Estimated by a model fitted to DFT

crystal  space group  system  method  Eb (energy released on pairing) for K_Hf (q = -3) + Vac_O (q = +1) -> (K_Hf–Vac_O) (q = -2) [eV]
HfO2  Pca21  K on Hf's site next to a vacancy of O  ML-predicted HSE06  1.99